Estimates, from a fitted model

the strontium barium iron oxide Sr₃.₇₅Ba₁.₂₅Fe₅O₁₄ (No. 63) — ML-estimated bulk modulus K: 110 GPa